Surrogate-model predictions

{"formula": "alpha-quartz silicon(IV) oxide", "sg": "P3_221, no. 154", "case": "C-C pair (C_Si–C_i)", "xc": "surrogate HSE06", "binding energy (positive if they attract) (C_Si(0) + C_i(-1) → C_Si–C_i(-1)) [eV]": 2.03}
{"formula": "beta-trisilicon tetranitride", "sg": "P6_3/m, no. 176", "case": "Sr-Ti pair (SrSi–TiSi)", "xc": "ML-estimated HSE06", "binding energy (positive if they attract) (Sr_Si(-2) + Ti_Si(-1) → Sr_Si–Ti_Si(-3)) [eV]": -0.86}
{"formula": "sapphire (aluminum(III) oxide)", "case": "Sb-Sc pair (SbAl–ScAl)", "xc": "ML-predicted HSE06", "binding energy (positive if they attract) (between neutral defects) [eV]": 0.31}
{"formula": "2H-MoS2", "sg": "P63/mmc", "case": "Nb on Mo's site next to interstitial Li", "xc": "surrogate HSE06", "binding energy (positive if they attract) (Nb_Mo(-1) + Li_i(+1) → Nb_Mo–Li_i(0)) [eV]": 0.37}